README: all listed values are machine-learned estimates of what the stated method would give and should not be cited as calculations or measurements. Some random noise has been added.

Here the interstitial binding energy (relative to the existing neutral cluster and a distant neutral interstitial, positive if bound) for interstitial Mn bound to the vacancy-centred AsV cluster in diamond cubic Si (Fd-3m) is given by ML-predicted HSE06 as 3.4 eV.
For reference, the ML-predicted HSE06 binding energy Eb for neutral defects (energy released on pairing) for the Al–vacancy complex (Al_i–Vac_O) in fluorite cerium dioxide is 1.7 eV.
The ML-predicted HSE06 prediction for the neutral complex binding energy of a defect pair in monolayer WSe2 with one Cl atom in place of a host Se atom next to an adsorbed Ag atom is 1.4 eV.
Here the binding energy (positive if they attract) (between neutral defects) for Na_i–Pt_i in fluorite ceria is given by ML-predicted HSE06 as 1.1 eV.
The table lists the ML-predicted r2SCAN interfacial segregation energy (energy at the preferred interface site, taking the semiconductor interior as zero) for the Sb_Ge substitutional defect sitting between the LaGe film and the Ge(001) surface (remark: an idealized interface) as -1.3 eV.
Estimated interfacial work of separation (both surfaces relaxed, impurity retained by the one that binds it more strongly) for Ta(110)/CaF2(111) with 14.2 atoms of S per square nanometre between film and substrate (remark: not checked against measurements) (ML-predicted r2SCAN): about 0.14 J m⁻².
System: an interface between a-Si0.6Ca0.4O1.16N0.29 and SiGe(001) containing an interstitial Au atom (remark: an idealized interface; a learned potential made the glass); functional: ML-predicted r2SCAN; minimum segregation energy (interface minus semiconductor interior, at the most favourable site): -1.2 eV.
For Ag(001) in contact with TiN(001) across an interface containing 1 ML of Cl (remark: not checked against measurements), the interfacial work of separation at the ML-predicted r2SCAN level of theory is 1.15 J m⁻².
For V2C(110) covered first with an amount of Si equivalent to 1.11 ML and then with Ag(001) (remark: this method has passed no lab check, and failed one on pairs that react), the relaxed adhesion energy (work per area to split the interface, minimized over which surface keeps the impurity) expected from ML-predicted r2SCAN+rVV10 is 2.2 J m⁻².
At the ML-predicted HSE06 level, the E_bind for neutral pair from neutral constituents (energy released on pairing) for Mn on Si's site next to Sb on Ge's site in zinc-blende SiGe (F-43m, an ordered alloy) is 1.8 eV.
The value we adopt for the ML-predicted HSE06 incremental interstitial binding energy of the defect in Si-I made by adding an interstitial Cl atom to a vacancy whose nearest neighbours include four Mg (remark: all defects neutral) is 5.4 eV.
Next is N(O)–Cl(O) in B4 zinc monoxide, where ML-predicted HSE06 puts the binding energy (positive if they attract) (between neutral defects) at 1.91 eV.
The pairing energy (positive if bound) for neutral pair from neutral constituents that ML-predicted HSE06 assigns to H substituting for F complexed with vanadium substituting for Ca in fluorite calcium difluoride is about 3.7 eV.
Property: work of separation (relaxed, with the impurity staying on whichever surface gives the lower energy); system: a layer of Ir(111) on a substrate of PtCoO2(11-20) with P at a dose of 4.3e14 cm^-2 sandwiched between them (remark: this method has passed no lab check, and failed one on pairs that react); ML-predicted r2SCAN+rVV10 value: 1.81 J m⁻².
ML-predicted r2SCAN | Pt(111) deposited over 3.4 F atoms per square nanometre on baddeleyite-type HfO2(-111) (remark: not checked against measurements) | impurity-modified work of separation | about 0.9 J m⁻²
For reference, the ML-predicted r2SCAN+rVV10 interfacial work of separation (both surfaces relaxed, impurity retained by the one that binds it more strongly) for Sn(100) on NbN(001) with S at 1.20 monolayer coverage between them (remark: this method has passed no lab check, and failed one on pairs that react) is 0.44 J m⁻².
